At the ML-DFT (r2SCAN) level, HfO2 with a largely disordered Ti3Pb metal gate, with 2 interfacial O atoms per nm² (remark: a learned potential made the glass; this method failed a lab check) shows an effective work function of 3.66 eV.

At the ML-r2SCAN+rVV10 level, the orthorhombic BaPd(010)/cubic BaSnO3(100) interface (remark: this method failed a lab check) shows a work of separation of 2.28 J/m².

According to ML-r2SCAN+rVV10, the Hf(0001)–Zr-ended CaZrO3(010) (orthorhombic perovskite type) interface (remark: this method failed a lab check) has a work of separation of 2.22 J/m².

According to ML-r2SCAN with HSE06 band edges, Al on Ge's site in GeSi7 [P-43m] (remark: further charges may be stable) has a transition level above valence band (0/-1) of 0.03 eV.

According to ML-DFT (r2SCAN), amorphous Si81Al19 oxynitride with 10% N (remark: a learned potential made the glass) has a formation energy of -2.71 eV/atom.

At the ML-hybrid DFT (HSE06) level, PbHg6Al8Te20 [P1] shows an estimated band gap of 1.03 eV.

At the ML-r2SCAN and r2SCAN+rVV10 level, Mn4Ni5Ge5O16 [Immm] shows a static permittivity of 13.0.

According to ML-r2SCAN with HSE06 band edges, Li on Sr's site in Sr6CaHf(BO3)6 [R-3] (remark: further charges may be stable) has a transition level above valence band (0/-1) of 1.70 eV.

According to ML-HSE06 + spin-orbit coupling, GaAs0.9375P0.0625/Al0.625Ga0.375As0.5625P0.4375 on InP(001) (remark: this method failed a lab check) has a hole barrier from the first layer into the second of 0.43 eV.

According to ML-hybrid DFT (HSE06), the (011) surface of Lu2H3As3O9 [Pnma] (from the bulk band edges) has an ionization energy of 7.37 eV.

According to ML-r2SCAN+rVV10, a (131)-oriented surface of NdZr2N2 [C2/m] has a work function of 2.87 eV.

At the ML-DFT (r2SCAN) level, HfO2 with a Re3Pb metal gate, with 2 interfacial O atoms per nm² (remark: a learned potential made the glass; this method failed a lab check) shows an effective work function of 4.75 eV.

At the ML-hybrid DFT (HSE06) level, BiAtCl2 [C2/m] shows an estimated band gap of 2.75 eV.

At the ML-hybrid DFT (HSE06) level, La4SbO4Cl [Cmmm] shows an estimated band gap of 1.72 eV.

At the ML-r2SCAN+rVV10 with HSE06 band edges level, 4H SiC(10-10) on P63mc InN(11-20) shows a valence offset (film less substrate) of 0.04 eV.

At the ML-DFT (r2SCAN) level, Sr2AgAu [P2_1/m] shows a bulk modulus of 35.8 GPa.